Estimated by a model fitted to DFT

Pa-3 PdAs2(110) on F-43m ZnTe(110) was studied in ML-predicted r²SCAN+rVV10 (remark: this method failed a lab check: work of separation), where its work of separation equals 0.97 J m⁻².
CoGe<sub>2</sub> (111)/trigonal La<sub>2</sub>O<sub>3</sub> (0001) was studied in ML-predicted r²SCAN+rVV10 (remark: this method failed a lab check: work of separation), where its work of separation equals 0.79 J m⁻².
BaMoO<sub>3</sub> (111)/WC (11-20) was studied in ML-predicted r²SCAN+rVV10, where its work of separation equals 3.97 J m⁻².
Within ML-predicted r²SCAN+rVV10, TaB<sub>2</sub> (10-11)/NiSb<sub>2</sub> (010) is found to have a work of separation of 1.29 J m⁻².
Ni<sub>2</sub>Si (100)/LaGa<sub>2</sub> (0001) was studied in ML-predicted r²SCAN+rVV10, where its work of separation equals 3.08 J m⁻².
NiAl (110)/HfH<sub>2</sub> (112) was studied in ML-predicted r²SCAN+rVV10, where its work of separation equals 2.51 J m⁻².
Within ML-predicted r²SCAN+rVV10, InN (0001)A/RbYS<sub>2</sub> (0001) is found to have a work of separation of 0.28 J m⁻².
R-3m Ti5Al2C3(0001) on Cmcm YSi(001) was studied in ML-predicted r²SCAN+rVV10, where its work of separation equals 2.71 J m⁻².
YGe<sub>3</sub> (010)/SnO<sub>2</sub> (100) was studied in ML-predicted r²SCAN+rVV10 (remark: this method failed a lab check: work of separation), where its work of separation equals 2.85 J m⁻².
ScGe (010)/SiO<sub>2</sub> (100) [I-42d] was studied in ML-predicted r²SCAN+rVV10 (remark: this method failed a lab check: work of separation), where its work of separation equals 2.34 J m⁻².
NdCd (110)/Cu<sub>3</sub>TaSe<sub>4</sub> (110) was studied in ML-predicted r²SCAN+rVV10 (remark: this method failed a lab check: work of separation), where its work of separation equals 1.55 J m⁻².
Rh<sub>2</sub>P (111)/IrO<sub>2</sub> (101) was studied in ML-predicted r²SCAN+rVV10, where its work of separation equals 2.18 J m⁻².
Ti<sub>2</sub>GaN (0001)/PrCd (111) was studied in ML-predicted r²SCAN+rVV10, where its work of separation equals 2.66 J m⁻².
Within ML-predicted r²SCAN+rVV10, Ba<sub>2</sub>PbO<sub>4</sub> (001)/cubic GaN (100) is found to have a work of separation of 2.55 J m⁻².
TiIr<sub>3</sub> (111)/Hf<sub>2</sub>Si (001) was studied in ML-predicted r²SCAN+rVV10, where its work of separation equals 5.21 J m⁻².
NbRh<sub>3</sub> (111)/Al (111) was studied in ML-predicted r²SCAN+rVV10, where its work of separation equals 5.04 J m⁻².